Approximate values: calculated results with some random noise added.

Result for Ga substituting for Ge or Si at the Si0.75Ge0.25/Si(110) heterointerface (incorporated dose: 1.19x10^14 at/cm2) (remark: the alloy is an ordered stand-in), approximate r²SCAN level, energy relative to the main interface site (in place of Si, in the second atomic layer of Si0.75Ge0.25): about 0.0 eV.
We consider H in an interfacial interstitial site of the Si0.5Ge0.5/Si(001) heterostructure (incorporated dose: 1.69x10^14 at/cm2) (remark: the alloy is an ordered stand-in), for which the approximate HSE energy relative to the main interface site (as an interstitial, in the interior of Si) is about 0.0 eV.
System: O incorporated on the N sublattice at the AlN-on-GaN(0001) interface (incorporated dose: 2.85x10^14 at/cm2); functional: approximate r²SCAN; energy relative to the main interface site (in place of N, in the sixth atomic layer of GaN): about -0.12 eV.
According to approximate HSE, the energy relative to the main interface site (in place of Si, in the second atomic layer of Si0.75Ge0.25) for Zn in place of Ge or Si at the interface of Si0.75Ge0.25 on Si(001) (1.69×10¹⁴ per cm²) (remark: the alloy is an ordered stand-in) equals 0.0 eV.
The approximate HSE functional places the energy relative to the main interface site (as an interstitial, in the interior of Si0.75Ge0.25) for interstitial Cl at the Si/Si0.75Ge0.25(001) interface (incorporated dose: 1.66x10^14 at/cm2) (remark: the alloy is an ordered stand-in) at about 0.08 eV.
In the case of Bi in place of Ge or Si at the interface of Si on Si0.75Ge0.25(001) (1.66×10¹⁴ per cm²) (remark: the alloy is an ordered stand-in), the energy relative to the main interface site (in place of Si, in the interior of Si) from approximate HSE is -0.04 eV.
Property: energy relative to the main interface site (in place of Ge, in the second atomic layer of Si0.25Ge0.75); system: substitutional Se on Ge or Si sites at the Ge/Si0.25Ge0.75(001) interface (incorporated dose: 1.59x10^14 at/cm2) (remark: the alloy is an ordered stand-in); approximate r²SCAN value: about 0.0 eV.
Property: energy relative to the main interface site (in place of Si, in the interior of Si0.75Ge0.25); system: Ga substituting for Ge or Si at the Si/Si0.75Ge0.25(001) interface (incorporated dose: 1.66x10^14 at/cm2) (remark: the alloy is an ordered stand-in); approximate r²SCAN value: about -0.07 eV.
For Te incorporated on the N sublattice at the Al0.25Ga0.75N-on-GaN(0001) interface (incorporated dose: 2.85x10^14 at/cm2), approximate r²SCAN gives the energy relative to the main interface site (in place of N, in the sixth atomic layer of GaN) as about 0.06 eV.
In this work, the energy relative to the main interface site (in place of Ga, in the eighth atomic layer of GaAs) for Cd replacing Ga or In at the interface of In0.5Ga0.5P grown on GaAs(001) (incorporated dose: 1.56x10^14 at/cm2) at the approximate r²SCAN level is about 0.07 eV.
Approximate r²SCAN predicts the energy relative to the main interface site (as an interstitial, in the interface) for Br in an interfacial interstitial site of the Si0.5Ge0.5/Si(110) heterostructure (incorporated dose: 1.19x10^14 at/cm2) (remark: another sort of site lies lower; the alloy is an ordered stand-in) to be about 0.0 eV.
If you need the energy relative to the main interface site (in place of Ga, in the interior of GaAs) for Sn in place of Al or Ga at the interface of Al0.5Ga0.5As on GaAs(001) (1.56×10¹⁴ per cm²), approximate r²SCAN gives 0.1 eV.
